Estimated by a model fitted to DFT

crystal  symmetry  system  functional  remark  result
4H-SiC  P63mc  O on Si's site next to interstitial K  estimated HSE06  shallow levels aren't counted  ε(0/-1) − Ev 2.41 eV
m-zirconia  -  pair made of a substitutional C impurity at the Zr site and a H interstitial defect (C_Zr–H_i)  ML-predicted HSE06  shallow levels aren't counted  ε(+1/-1) − Ev 3.28 eV